Machine-learning estimates, not calculations

- Fm-3m Au(111) on R-3 MgPdF6(0001): ML-r2SCAN+rVV10 (remark: this method failed a lab check: work of separation) work of separation W_sep 1 J/m²
- Fm-3m Rb2Se(111) covered by C2/m TaSb2(10-1): ML-r2SCAN+rVV10 (remark: this method failed a lab check: work of separation) work of separation W_sep 0.4 J/m²
- Hf(0001)–Sr-terminated SrMoO3(001) interface: ML-r2SCAN+rVV10 (remark: this method has passed no lab check, and failed one on pairs that react) work of separation W_sep 1.8 J/m²
- Pm-3m MgAg(110) covered by P4/mbm Hf3Si2(100): ML-r2SCAN+rVV10 work of separation W_sep 2.4 J/m²
- Fd-3m LuRh2(100) covered by Fm-3m CoSi2(110): ML-r2SCAN+rVV10 work of separation W_sep 3.7 J/m²
- Pm-3m FeNi3(100) covered by Im-3m Fe(110): ML-r2SCAN+rVV10 work of separation W_sep 5.1 J/m²
- P43212 Cu2S(101) on P-4m2 InGaP2(100) [zincblende (110)]: ML-r2SCAN+rVV10 work of separation W_sep 0.8 J/m²
- I4/mmm NbPd3(112) on Pm-3m YB6(111): ML-r2SCAN+rVV10 work of separation W_sep 3.4 J/m²
- Fm-3m Ar(100) covered by P-6m2 TaN(10-10): ML-r2SCAN+rVV10 (remark: this method failed a lab check: work of separation) work of separation W_sep 0.2 J/m²
- Pm-3m MgPd(111) covered by R-3m Sb(0001): ML-r2SCAN+rVV10 work of separation W_sep 1.9 J/m²
- Pm-3m MgAu(111) covered by Pm-3n W(111): ML-r2SCAN+rVV10 work of separation W_sep 3.4 J/m²
- P42/mnm TaO2(110) covered by Pm-3m ThRh3(100): ML-r2SCAN+rVV10 work of separation W_sep 2.4 J/m²
- Pm-3m Ni3Ge(111) covered by P63/mmc Os(10-10): ML-r2SCAN+rVV10 work of separation W_sep 4.8 J/m²
- P63/m Si3N4(10-10) on Fd-3m C(111): ML-r2SCAN+rVV10 work of separation W_sep 3.2 J/m²
- R-3 MgTiO3(01-12) covered by Pm-3m Pd3Sn(111): ML-r2SCAN+rVV10 (remark: this method failed a lab check: work of separation) work of separation W_sep 1 J/m²
- Pna21 ZnCl2(010) covered by P-62m TaN(11-20): ML-r2SCAN+rVV10 (remark: this method failed a lab check: work of separation) work of separation W_sep 0.5 J/m²
- P-31m CaSb2O6(10-11) covered by Cmcm Fe3Al2Si4(010): ML-r2SCAN+rVV10 (remark: this method failed a lab check: work of separation) work of separation W_sep 2.7 J/m²
- Fm-3m BaSe(100) on Fm-3m Cs2PbCl6(100): ML-r2SCAN+rVV10 work of separation W_sep 0.2 J/m²
- Au(111) on PdSi(011) (MnP structure): ML-r2SCAN+rVV10 (remark: this method has passed no lab check, and failed one on pairs that react) work of separation W_sep 2.4 J/m²
- P63mc AlN(10-10) covered by P63/mmc Pm(0001): ML-r2SCAN+rVV10 (remark: this method failed a lab check: work of separation) work of separation W_sep 2.3 J/m²
- Pmmn Ag3Sn(100) covered by Pnma ZrPtGe(101): ML-r2SCAN+rVV10 work of separation W_sep 2.1 J/m²
- Pm-3m YZn(100) on Fd-3m PrPt2(100): ML-r2SCAN+rVV10 work of separation W_sep 3.4 J/m²
- I4/mcm Ba3SiO5(112) covered by R3m CsGeI3(11-20): ML-r2SCAN+rVV10 work of separation W_sep 0.3 J/m²
- Immm RbO(011) covered by Pnma ZrGe(001): ML-r2SCAN+rVV10 (remark: this method failed a lab check: work of separation) work of separation W_sep 0.7 J/m²
- Im-3m W(110) covered by P6/mmm LaGa2(10-12): ML-r2SCAN+rVV10 work of separation W_sep 3.1 J/m²
- I41/amd CaCrO4(100) covered by P63/mcm Ti5Si3(0001): ML-r2SCAN+rVV10 (remark: this method failed a lab check: work of separation) work of separation W_sep 3.3 J/m²
- P-62m Pd2Ge(10-10) covered by P213 CoSi(100): ML-r2SCAN+rVV10 work of separation W_sep 3.1 J/m²
- Pm-3n Nb3Sn(111) covered by Fd-3m NdPt2(100): ML-r2SCAN+rVV10 work of separation W_sep 3.6 J/m²
- Amm2 BaTiO3(010) covered by Fd-3m Y2Ti2O7(110): ML-r2SCAN+rVV10 work of separation W_sep 1.1 J/m²
- I4mm Pb2ZrTiO6(110) [perovskite (100)] covered by I4/mmm Ba3In2O6(001): ML-r2SCAN+rVV10 work of separation W_sep 2.7 J/m²
- Pbam Pb3O4(100) covered by P-31m CdAs2O6(10-10): ML-r2SCAN+rVV10 work of separation W_sep 0.7 J/m²
- Fm-3m Ag(100) covered by P63/mmc Ti(10-11): ML-r2SCAN+rVV10 work of separation W_sep 3 J/m²